{"formula": "VNi3", "sg": "P63/mmc", "case": "(10-11) surface", "xc": "ML-r²SCAN", "work function [eV]": 4.70}